Machine-learning estimates, not calculations

monoclinic HfO2 (space group P21/c), N on O's site next to interstitial vanadium (V, which isn't a vacancy) by estimated HSE -> binding energy (positive if they attract) (N_O(-1) + vanadium_i(+3) → N_O–vanadium_i(+2)) 1.63 eV
diamond cubic Si, Ni_i interstitial beside an Ag atom occupying a Si site by surrogate HSE06 -> binding energy evaluated at the conduction band's bottom 0.87 eV
β-Ga2O3, first-neighbour pair formed by B substituting for Ga and a single Mo atom replacing Ga by surrogate HSE06 -> neutral-state association energy 0.17 eV
wurtzite GaN, nearest-neighbour pair of the W-on-Ga substitution and the Se-on-N substitution by ML-estimated HSE06 -> binding energy (positive if they attract) (Se_N(+1) + W_Ga(+3) → Se_N–W_Ga(+4)) -1.7 eV
4H-SiC (space group P63mc), complex of a Te_Si substitution and a Co atom at an interstitial site by ML-predicted HSE06 -> binding energy of the complex formed via Te_Si(+1) + Co_i(+1) → Te_Si–Co_i(+2) -0.11 eV
bixbyite In2O3, complex of a Ca atom occupying an In site and Zr at an In site by surrogate HSE06 -> binding energy (positive if they attract) (Ca_In(-1) + Zr_In(+1) → Ca_In–Zr_In(0)) 0.54 eV
α-Al2O3, Li replacing an Al atom next to an O atom at an interstitial site by ML-estimated HSE06 -> binding energy with the Fermi level at the valence band's top 1.14 eV
InGaZnO4 (space group P2/m), Al_Zn-Ti_In complex, an ordered alloy by ML-estimated HSE06 -> binding energy at E_F = mid-gap -0.26 eV
diamond, B substituting for C in the first coordination shell of one Cu atom in an interstitial position by ML-predicted HSE06 -> binding energy for all-neutral constituents 5.08 eV
HfZrO4 (space group Pc), Fe on Hf's site next to O on Hf's site, an ordered alloy by estimated HSE06 -> binding energy associated with Fe_Hf(-1) + O_Hf(+1) → Fe_Hf–O_Hf(0) 0.52 eV
HfSiO4 (space group I41/amd), Te replacing an O atom beside Sb substituting for Hf by ML-estimated HSE06 -> complex binding energy, Sb_Hf(-1) + Te_O(0) → Sb_Hf–Te_O(-1) 0.86 eV
rock-salt MgO, nearest-neighbor pair of a Cl_i interstitial and a P atom occupying a Mg site by ML-HSE06 -> complex binding energy with E_F at the valence band's top -0.67 eV
m-ZrO2, N atom at an interstitial site beside a Si_Zr substitution by ML-HSE06 -> pair binding energy (Si_Zr(-1) + N_i(-2) → Si_Zr–N_i(-3)) 0.64 eV
bulk hexagonal BN, nearest-neighbour pair of the V_N defect and one Ta atom in place of a host B atom by ML-HSE06 -> binding energy (positive if they attract) (Ta_B(0) + v_N(0) → Ta_B–v_N(0)) 4.62 eV
cubic Y2O3, Zn on the Y site beside substitutional La on the Y sublattice by ML-HSE06 -> complex binding energy, La_Y(0) + Zn_Y(-1) → La_Y–Zn_Y(-1) 0.27 eV
zinc-blende CdTe, Ca at a site normally held by Cd with the Fe_i defect as its nearest neighbour by ML-estimated HSE06 -> binding energy (positive if they attract) (Ca_Cd(0) + Fe_i(0) → Ca_Cd–Fe_i(0)) 0.12 eV
wurtzite AlN, Ga_Al-H_i pair by ML-HSE06 -> binding energy, neutral complex from neutral partners -0.02 eV
zinc-blende SiGe (space group F-43m), P on the Si sublattice paired with B on the Si sublattice at nearest-neighbour distance, an ordered alloy by ML-HSE06 -> binding energy for B_Si(-1) + P_Si(+1) → B_Si–P_Si(0) 0.28 eV